Estimated by a model fitted to DFT

{"formula": "Pm-3m KTaO3(100)/I4mm BaSrTi2O6(110) [perovskite (100)]", "xc": "ML-predicted r2SCAN+rVV10", "work of separation [J/m2]": 1.19}
{"formula": "Pm-3m UO3(110)/Fm-3m Rb2O(111)", "xc": "ML-predicted r2SCAN+rVV10", "work of separation [J/m2]": 0.77}
{"formula": "Pm-3m Cu3Au(111)/Fm-3m CaTe(100)", "xc": "ML-predicted r2SCAN+rVV10", "remark": "this method failed a lab check: work of separation", "work of separation [J/m2]": 1.02}
{"formula": "Fm-3m Co(111)/Fm-3m KI(100)", "xc": "ML-predicted r2SCAN+rVV10", "remark": "this method failed a lab check: work of separation", "work of separation [J/m2]": 0.5}
{"formula": "Pnma NiSi(001)/I-42m NiSi3P4(100)", "xc": "ML-predicted r2SCAN+rVV10", "remark": "this method failed a lab check: work of separation", "work of separation [J/m2]": 2.09}
{"formula": "C2 Ni5Ge3(100)/Fm-3m Na2S(110)", "xc": "ML-predicted r2SCAN+rVV10", "remark": "this method failed a lab check: work of separation", "work of separation [J/m2]": 1.16}
{"formula": "Cmmm Nb5B6(010) on Ibam Ba2ZnBi2(010)", "xc": "ML-predicted r2SCAN+rVV10", "remark": "this method failed a lab check: work of separation", "work of separation [J/m2]": 1.59}
{"formula": "P6_222 NbGe2(10-11)/Fm-3m MgS(100)", "xc": "ML-predicted r2SCAN+rVV10", "remark": "this method failed a lab check: work of separation", "work of separation [J/m2]": 0.62}
{"formula": "P4/mmm FeNi(101)/P4_2/mnm TaO2(110)", "xc": "ML-predicted r2SCAN+rVV10", "work of separation [J/m2]": 1.99}
{"formula": "I4/mmm Mn3Ga(001) on Pbam Y4C5(100)", "xc": "ML-predicted r2SCAN+rVV10", "work of separation [J/m2]": 1.87}
{"formula": "P4/mmm CoPt(001) on Ibam SiSe2(110)", "xc": "ML-predicted r2SCAN+rVV10", "remark": "this method failed a lab check: work of separation", "work of separation [J/m2]": 1.26}
{"formula": "R-3m Bi4Se3(0001)/F-43m AlP(111)A", "xc": "ML-predicted r2SCAN+rVV10", "remark": "this method failed a lab check: work of separation", "work of separation [J/m2]": 1.21}
{"formula": "Fm-3m Na2S(110) on Fm-3m RbI(110)", "xc": "ML-predicted r2SCAN+rVV10", "work of separation [J/m2]": 0.26}
{"formula": "P4/mmm MnGa(001) on P212121 BaGeO3(001)", "xc": "ML-predicted r2SCAN+rVV10", "remark": "this method failed a lab check: work of separation", "work of separation [J/m2]": 0.86}
{"formula": "Im-3m Ir3Ge7(100) on Fd-3m LaMg2(100)", "xc": "ML-predicted r2SCAN+rVV10", "work of separation [J/m2]": 2.79}
{"formula": "Pn-3m Cu2O(111)/I4_1/amd ZrSiO4(100)", "xc": "ML-predicted r2SCAN+rVV10", "work of separation [J/m2]": 0.98}
{"formula": "Cmcm BaPd(010)/Pm-3m HfRu(110)", "xc": "ML-predicted r2SCAN+rVV10", "work of separation [J/m2]": 1.94}
{"formula": "R-3m Bi3Se4(0001)/I4/mmm La2BiO2(101)", "xc": "ML-predicted r2SCAN+rVV10", "work of separation [J/m2]": 1.36}
{"formula": "Fd-3m MgCu2(111)/P6_3/mmc TaS2(0001)", "xc": "ML-predicted r2SCAN+rVV10", "work of separation [J/m2]": 1.93}
{"formula": "P6_3/mmc NiSb(10-11)/P-3m1 CaMg2As2(0001)", "xc": "ML-predicted r2SCAN+rVV10", "remark": "this method failed a lab check: work of separation", "work of separation [J/m2]": 1.47}
{"formula": "Pm-3m FeCo(110)/I4/mmm TiGa3(101)", "xc": "ML-predicted r2SCAN+rVV10", "work of separation [J/m2]": 3.83}
{"formula": "Fm-3m VN(100)/I4/mcm RbN3(112)", "xc": "ML-predicted r2SCAN+rVV10", "remark": "this method failed a lab check: work of separation", "work of separation [J/m2]": 0.63}
{"formula": "C2/m Nb2Se(100)/P6_3/mcm Hf5Al3N(10-10)", "xc": "ML-predicted r2SCAN+rVV10", "work of separation [J/m2]": 2.49}
{"formula": "F-43m SiC(110)/P2/c YTaO4(010)", "xc": "ML-predicted r2SCAN+rVV10", "work of separation [J/m2]": 1.61}
{"formula": "P6_3/mmc ZrNi3(10-10)/I4/mmm TiH2(101)", "xc": "ML-predicted r2SCAN+rVV10", "work of separation [J/m2]": 3.23}
{"formula": "P4/nmm PrOCl(001)/I-42m Cu2CdGeSe4(001)", "xc": "ML-predicted r2SCAN+rVV10", "work of separation [J/m2]": 0.41}
{"formula": "Fm-3m Co(110)/Pnma IrSi(011)", "xc": "ML-predicted r2SCAN+rVV10", "work of separation [J/m2]": 3.79}
{"formula": "Pnnm CrB4(001)/P6/mmm NbB2(0001)", "xc": "ML-predicted r2SCAN+rVV10", "work of separation [J/m2]": 5.26}
{"formula": "P4/mmm NbRu(111)/P6_3/mmc LaSeF(10-14)", "xc": "ML-predicted r2SCAN+rVV10", "remark": "this method failed a lab check: work of separation", "work of separation [J/m2]": 1.9}
{"formula": "P4/nmm LaCuOSe(100)/F-43m AlAs(110)", "xc": "ML-predicted r2SCAN+rVV10", "work of separation [J/m2]": 0.66}
{"formula": "Im-3m Na(110)/P4mm BaTiO3(210)", "xc": "ML-predicted r2SCAN+rVV10", "remark": "this method failed a lab check: work of separation", "work of separation [J/m2]": 1.17}
{"formula": "F-43m SiC(110) on R-3m KSmS2(10-14)", "xc": "ML-predicted r2SCAN+rVV10", "work of separation [J/m2]": 1.15}